Estimated by a model fitted to DFT

Compound  Method  Remark  Result
Zn(0001) on Nb-ended NbB2(0001) (aluminium diboride structure)  surrogate r2SCAN+rVV10  this method has passed no lab check, and failed one on pairs that react  interface separation energy 3.43 J/m^2
CoAl(100) on top of La$_2$O$_2$S(01-11)  surrogate r2SCAN+rVV10  this method failed a lab check: work of separation  work of separation per unit area 2.21 J/m^2
Cu$_3$Au(111) on top of TaSi$_2$(10−11)  surrogate r2SCAN+rVV10  this method has passed no lab check, and failed one on pairs that react  interface separation energy 2.95 J/m^2
Fm-3m Ni(111) on P-3m1 HfSe2(0001)  surrogate r2SCAN+rVV10  this method failed a lab check: work of separation  work of separation per unit area 1.18 J/m^2
Fm-3m Rh2P(110) on R3m BaTiO3(11-20)  surrogate r2SCAN+rVV10  this method failed a lab check: work of separation  work of separation per unit area 1.22 J/m^2
I4/mmm In(101) on F-43m NbFeSb(110)  surrogate r2SCAN+rVV10  this method failed a lab check: work of separation  work of separation per unit area 1.86 J/m^2
V(110) on top of PtSi(011)  surrogate r2SCAN+rVV10  this method has passed no lab check, and failed one on pairs that react  interface separation energy 3.99 J/m^2
Zn(0001) on top of MgAu(100)  surrogate r2SCAN+rVV10  -  work of separation per unit area 1.79 J/m^2
Co$_2$MnAl(111) on top of TaN(10-10) (P-62m)  surrogate r2SCAN+rVV10  -  work of separation per unit area 4.57 J/m^2
HfPdSn(110) on top of KMgF$_3$(110)  surrogate r2SCAN+rVV10  -  work of separation per unit area 0.83 J/m^2
MnF$_2$(110) on top of ZnSe(110)  surrogate r2SCAN+rVV10  -  work of separation per unit area 0.33 J/m^2
trigonal Pr$_2$O$_3$(0001) on top of GaAs(111)B  surrogate r2SCAN+rVV10  -  work of separation per unit area 1.17 J/m^2
Pm-3m VRh3(110) on R-3m Y2C(0001)  surrogate r2SCAN+rVV10  -  work of separation per unit area 3.68 J/m^2
R-3m PdCoO2(01-12) on Im-3m Li(100)  surrogate r2SCAN+rVV10  -  work of separation per unit area 2.55 J/m^2
CdCl$_2$(0001) on top of Y$_2$Si$_2$O$_7$(110)  surrogate r2SCAN+rVV10  -  work of separation per unit area 0.46 J/m^2
Fm-3m InTe(100) on R-3 BaSnF6(11-20)  surrogate r2SCAN+rVV10  this method failed a lab check: work of separation  work of separation per unit area 0.33 J/m^2
Ta(110) on WSi-ended W5Si3(110) (W5Si3 structure)  surrogate r2SCAN+rVV10  this method has passed no lab check, and failed one on pairs that react  interface separation energy 5.1 J/m^2
VRh$_3$(110) on top of IrGe(001)  surrogate r2SCAN+rVV10  -  work of separation per unit area 3.9 J/m^2
W$_2$B(001) on top of GaP(100)  surrogate r2SCAN+rVV10  this method failed a lab check: work of separation  work of separation per unit area 3.9 J/m^2
Hf(10-10) on top of LiO(0001)  surrogate r2SCAN+rVV10  this method failed a lab check: work of separation  work of separation per unit area 7.4 J/m^2
YSb(100) on top of CuGaS$_2$(110)  surrogate r2SCAN+rVV10  this method failed a lab check: work of separation  work of separation per unit area 0.71 J/m^2
Mo$_2$GaC(0001) on top of Ir(111)  surrogate r2SCAN+rVV10  -  work of separation per unit area 6.04 J/m^2
Ti$_2$O(10-10) on top of ScPO$_4$(110)  surrogate r2SCAN+rVV10  this method failed a lab check: work of separation  work of separation per unit area 2.03 J/m^2
Pnma Ir2Si(001) on P63/mmc Be(10-11)  surrogate r2SCAN+rVV10  -  work of separation per unit area 4.06 J/m^2